Learned estimates of DFT results for possibly hypothetical materials

We ran ML-r²SCAN on SrPdGa3 (Cmcm) and found that its phonon free energy Fph(600 K) is -188 meV per atom.
We ran ML-r²SCAN+rVV10 on the cesium potassium gadolinium sulfide CsK₃Gd₄S₈ (#1) and found that its phonon free energy Fph(600 K) is -168 meV per atom.